Within ML-r2SCAN+rVV10, BPS3 (P-1, #2) is found to have a vibrational free energy (298 K) of 29 meV/atom.
InAgSnF6 (P4_2nm, #102) was studied in ML-DFT (r2SCAN), where its vibrational free energy (298 K) equals -17 meV/atom.
Within ML-DFT (r2SCAN), LiUSe5B (P2_1/c, #14) is found to have a vibrational free energy (298 K) of -22 meV/atom.
Within ML-r2SCAN+rVV10, BaSeS2 (P-42_1m, #113) is found to have a vibrational free energy (298 K) of -29 meV/atom.
Within ML-DFT (r2SCAN), InSr3P3 (Pnma, #62) is found to have a vibrational free energy (298 K) of -28 meV/atom.
Within ML-DFT (r2SCAN), SnSc2Te (P4/m, #83) is found to have a vibrational free energy (298 K) of -32 meV/atom.
Within ML-DFT (r2SCAN), Li8PdO6 (R-3) is found to have a vibrational free energy (298 K) of 63 meV/atom.
Within ML-DFT (r2SCAN), WMo2Na3O9 (I-42d, #122) is found to have a vibrational free energy (298 K) of 37 meV/atom.
Within ML-DFT (r2SCAN), GeGa4Se4S4 (F-43m) is found to have a vibrational free energy (298 K) of -16 meV/atom.
Within ML-DFT (r2SCAN), SiAlRhO6 (P4_2nm, #102) is found to have a vibrational free energy (298 K) of 76 meV/atom.
MgLi2GeS4 (Pmn2_1, #31) was studied in ML-DFT (r2SCAN), where its vibrational free energy (298 K) equals 12 meV/atom.
Pt4Ti3Si4 (Immm, #71) was studied in ML-DFT (r2SCAN), where its vibrational free energy (298 K) equals -5 meV/atom.
Within ML-DFT (r2SCAN), RhTiCrO6 (P-1) is found to have a vibrational free energy (298 K) of 55 meV/atom.
Bi2TeO5 (C2/c, #15) was studied in ML-DFT (r2SCAN), where its vibrational free energy (298 K) equals 6 meV/atom.
ZnSiP2 (I-42d) was studied in ML-r2SCAN+rVV10, where its vibrational free energy (298 K) equals 21 meV/atom.
Within ML-DFT (r2SCAN), NdO3 (Cmcm, #63) is found to have a vibrational free energy (298 K) of 31 meV/atom.
LiCuInI3 (Cmcm) was studied in ML-DFT (r2SCAN), where its vibrational free energy (298 K) equals -77 meV/atom.
Be4ZnSe5 (I-4, #82) was studied in ML-r2SCAN+rVV10, where its vibrational free energy (298 K) equals 19 meV/atom.
Tm2YbO4Cl (P-1, #2) was studied in ML-DFT (r2SCAN), where its vibrational free energy (298 K) equals 16 meV/atom.
Within ML-r2SCAN+rVV10, ordered ScCuSbTe2Se0.5S0.5 (P-1, #2) is found to have a vibrational free energy (298 K) of -45 meV/atom.
Within ML-DFT (r2SCAN), Sn2Ca5P6 (P1, #1) is found to have a vibrational free energy (298 K) of -12 meV/atom.
Al25S9N15O6 (C2/c, #15) was studied in ML-DFT (r2SCAN), where its vibrational free energy (298 K) equals 66 meV/atom.
Ba2CaAl2As4 (C2/m) was studied in ML-r2SCAN+rVV10, where its vibrational free energy (298 K) equals -29 meV/atom.
L12 Rh3Sc was studied in ML-DFT (r2SCAN), where its vibrational free energy (298 K) equals -20 meV/atom.